Estimates for ideal, clean interfaces

{"formula": "Ti₆Ge₅(010) (Ibam)/La(111) (Fm3̄m) junction", "xc": "ML-r²SCAN+rVV10", "ideal work of separation [J/m²]": 2.64}
{"formula": "ScAl₃(100) (Pm3̄m)/Ba₂ZnO₃(001) (C2/c) junction", "xc": "ML-r²SCAN+rVV10", "remark": "this method failed a lab check: work of separation", "ideal work of separation [J/m²]": 1.3}
{"formula": "Fm-3m TiC(100) on Pnma PbCl2(100)", "xc": "ML-r²SCAN+rVV10", "remark": "this method failed a lab check: work of separation", "ideal work of separation [J/m²]": 0.36}
{"formula": "Y₂BiO₂(001) (I4/mmm)/InI(010) (Cmcm) junction", "xc": "ML-r²SCAN+rVV10", "remark": "this method failed a lab check: work of separation", "ideal work of separation [J/m²]": 1.49}
{"formula": "Cmce P(010) on P42/mnm ZnF2(101)", "xc": "ML-r²SCAN+rVV10", "ideal work of separation [J/m²]": 0.33}
{"formula": "Hf₃AlN(010) (Cmcm)/TaRu(110) (P4/mmm) junction", "xc": "ML-r²SCAN+rVV10", "ideal work of separation [J/m²]": 4.92}
{"formula": "Ca₂Si(011) (Pnma)/Ca₂Nb₂O₇(110) (Fd3̄m) junction", "xc": "ML-r²SCAN+rVV10", "ideal work of separation [J/m²]": 1.24}
{"formula": "TaSe₃(101̄) (P2₁/m)/Ba₂PbO₄(112) (I4/mmm) junction", "xc": "ML-r²SCAN+rVV10", "remark": "this method failed a lab check: work of separation", "ideal work of separation [J/m²]": 0.4}
{"formula": "Fm-3m RbH(100) on F-43m NbFeSb(100)", "xc": "ML-r²SCAN+rVV10", "ideal work of separation [J/m²]": 1.11}
{"formula": "AlB₂(101̄1) (P6/mmm)/TmAu(111) (Pm3̄m) junction", "xc": "ML-r²SCAN+rVV10", "ideal work of separation [J/m²]": 2.51}
{"formula": "Dy(0001) (P6₃/mmc)/W₂C(101) (Pbcn) junction", "xc": "ML-r²SCAN+rVV10", "ideal work of separation [J/m²]": 4.25}
{"formula": "ThRh₃(111) (Pm3̄m)/CaPdF₆(011̄2) (R3̄) junction", "xc": "ML-r²SCAN+rVV10", "remark": "this method failed a lab check: work of separation", "ideal work of separation [J/m²]": 3.69}